Machine-learning estimates, not calculations

## corundum (Al2O3), nearest-neighbor pair of P substituting for Al and a Ge_Al substitution
estimated HSE06 results
fixed-charge binding energy for Ge_Al(-1) + P_Al(-2) → Ge_Al–P_Al(-3): 0.75 eV

## wurtzite GaN, substitutional Zn on the Ga site directly beside Re occupying one Ga site
ML-HSE06 results
equilibrium binding energy at the conduction band's bottom: -0.01 eV

## zinc-blende ZnSe, Ge in place of one Zn atom beside Ba substituting for Zn
ML-estimated HSE06 results
binding energy of the pair in charge state 0: 0.23 eV

## monoclinic HfO2 (space group P21/c), aluminum replacing a hafnium atom paired with phosphorus at a hafnium site
ML-HSE06 results
binding energy associated with Al_Hf(-1) + P_Hf(-3) → Al_Hf–P_Hf(-4): -0.09 eV

## zinc-blende InP, complex of chlorine substituting for phosphorus and a hydrogen interstitial
ML-predicted HSE06 results
neutral complex dissociation energy: 1.07 eV

## Hf0.5Zr0.5O2 in hafnia's polar orthorhombic form, with Hf and Zr in alternate (001) planes, Mg_Zr-Si_Zr complex
estimated HSE06 results
stabilization energy of the pair in Mg_Zr(-2) + Si_Zr(0) → Mg_Zr–Si_Zr(-2): 0.48 eV

## bulk 2H-MoS2, one Ni atom in an interstitial position in the first coordination shell of one C atom in place of a host S atom
surrogate HSE06 results
neutral-state association energy: 1.43 eV

## quartz (SiO2) (space group P3221), vanadium at an interstitial site next to a Nb substitutional on Si
ML-predicted DFT-HSE06 results
complex binding energy (Nb_Si^- + vanadium_i^0 -> (Nb_Si–vanadium_i)^-, positive means attraction): 1.39 eV

## 4H-silicon carbide (space group P6$_{3}$mc, no. 186), complex of vanadium at the silicon position and titanium at the silicon position
surrogate DFT-HSE06 results
pairing energy for ($\mathrm{Ti_{Si}}$-$\mathrm{vanadium_{Si}}$)[-] from $\mathrm{Ti_{Si}}$[0] + $\mathrm{vanadium_{Si}}$[-] (positive = bound): 0.19 eV

## beta-Ga2O3 (space group C2/m), Cd on the Ga sublattice with Sn occupying one Ga site as its nearest neighbour
surrogate HSE06 results
complex binding energy with E_F at the conduction band's bottom: 0.45 eV

## wurtzite AlN (space group P63mc), Be-on-Al substitution adjacent to As substituting for N
estimated HSE06 results
E_B (neutral): 1.89 eV

## β-Si3N4, nearest-neighbour configuration of Hf substituting for Si and La occupying one Si site
ML-estimated HSE06 results
binding energy of the 0 complex: 0.36 eV